Estimates, from a fitted model

# ML-estimated index of refraction; ML-estimated formation enthalpy per atom [eV atom⁻¹]; ML-estimated polycrystalline bulk modulus [GPa]; ML-estimated T_m [K]
Na$_{0.0388}$Li$_{0.9312}$Ni$_{0.42}$Mn$_{1.61}$O$_{4}$: 2.36, -1.97, 120, 1492
Zn$_{0.97}$Mg$_{0.0134}$Co$_{0.0006}$Fe$_{0.01}$Sr$_{0.006}$CO$_{3}$: 1.79, -1.70, 130, 1139
Ca$_{0.248}$Mg$_{0.062}$Sr$_{0.38}$Ba$_{0.31}$F$_{2}$: 1.46, -4.17, 64, 1370
CuBaO$_{2}$: 2.24, -1.87, 90, 1649
Br$_{2}$Ge$_{2}$C$_{2}$O$_{13}$BLi$_{7}$: 1.61, -2.08, 52, 1076
BeGeP$_{2}$ (I$\bar{4}$2d): 3.10, -0.36, 90, 1633
Hf$_{2}$K$_{3}$LiO$_{6}$ (C2/c): 1.76, -2.89, 64, 1586
K2Cr3Ni2O12: 1.96, -1.75, 37, 1147
KGe$_{3}$BiO$_{8}$: 1.83, -1.82, 54, 1252
Na$_{2}$Y$_{2}$Ga$_{2}$O$_{7}$: 1.77, -2.82, 100, 1653
Rb$_{2}$Cd$_{2}$Se$_{3}$O$_{12}$: 1.65, -1.27, 34, 976
TlH: 1.94, 0.23, 19, 379
Li$_{2}$Mg$_{4}$Si$_{5}$O$_{15}$: 1.60, -3.13, 100, 1568
H$_{8}$PdBr$_{4}$N$_{2}$: 1.88, -0.51, 14, 486
ZnAl2Si2Se8: 2.45, -0.83, 41, 1220
chalcopyrite CdSiSb$_{2}$: 3.95, -0.03, 56, 823
NaCr(TiO$_{3}$)$_{2}$ (C2/c): 2.20, -2.90, 130, 1850
HSbO$_{3}$: 1.86, -1.44, 90, 1171
VCl$_{0.01}$Br$_{0.99}$: 2.32, -0.91, 29, 1206
K$_{0.96}$Rb$_{0.04}$RhF$_{6}$: 2.11, -1.98, 17, 539
Rb$_{2}$Sb$_{2}$O$_{4}$: 1.83, -1.65, 26, 937
ReH4NbO4: 2.10, -1.38, 54, 858
RhSeF$_{5}$: 1.76, -1.64, 27, 684
I$_{0.56}$Zn$_{0.44}$SeO$_{3}$: 1.94, -0.95, 27, 736